Surrogate-model predictions

estimated HSE run on zinc-blende GaP (space group F-43m), Se on P's site next to interstitial Cl finished: binding energy (Fermi level at the valence band maximum, energy released on pairing) = -0.33 eV
ML-HSE run on monoclinic HfO2 (space group P21/c, #14), Sr-Br pair (Sr_Hf–Br_O) finished: binding energy ((Br_O–Sr_Hf)^- formed from Br_O^+ + Sr_Hf^2-, energy released on pairing) = 1.05 eV
ML-predicted HSE run on 4H-SiC, H-Cu pair (H_i–Cu_C) finished: binding energy ((Cu_C–H_i)^- formed from Cu_C^2- + H_i^+, energy released on pairing) = 2.54 eV
ML-estimated HSE run on aluminum arsenide AlAs, interstitial vanadium atom paired with a La-for-Al substitution finished: binding energy ((La_Al–vanadium_i)^+ formed from La_Al^0 + vanadium_i^+, energy released on pairing) = 0.31 eV
ML-HSE run on alpha-Al2O3, Cu-C pair (Cu_i–C_O) finished: binding energy ((C_O–Cu_i)^3- formed from C_O^2- + Cu_i^-, energy released on pairing) = 0.75 eV
ML-HSE run on Si, Al-Ag pair (Al_Si–Ag_Si) finished: binding energy ((Ag_Si–Al_Si)^0 formed from Ag_Si^+ + Al_Si^-, energy released on pairing) = 1.21 eV
ML-estimated HSE run on beta-Ga2O3, interstitial vanadium atom paired with an interstitial Na atom finished: binding energy ((Na_i–vanadium_i)^3+ formed from Na_i^+ + vanadium_i^2+, energy released on pairing) = -0.58 eV
ML-estimated HSE run on zinc-blende SiGe, Sb-Ni pair (Sb_Si–Ni_Si), ordered alloy phase finished: binding energy ((Ni_Si–Sb_Si)^0 formed from Ni_Si^- + Sb_Si^+, energy released on pairing) = 0.29 eV
surrogate HSE run on gallium nitride GaN, Y-Y pair (Y_Ga–Y_Ga) finished: binding energy ((Y_Ga–Y_Ga)^0 formed from Y_Ga^0 + Y_Ga^0, energy released on pairing) = -0.11 eV
surrogate HSE run on magnesium oxide MgO, vacancy-Zr pair (Va_Mg–Zr_Mg) finished: binding energy (Fermi level at the valence band maximum, energy released on pairing) = 0.29 eV
ML-HSE run on monoclinic ZrO2 (space group P21/c, #14), Mo-Cl pair (Mo_Zr–Cl_O) finished: binding energy ((Cl_O–Mo_Zr)^2+ formed from Cl_O^+ + Mo_Zr^+, energy released on pairing) = -0.04 eV
surrogate HSE run on zinc-blende GaAs (space group F-43m), interstitial H next to interstitial H finished: binding energy (neutral defects, energy released on pairing) = 2.78 eV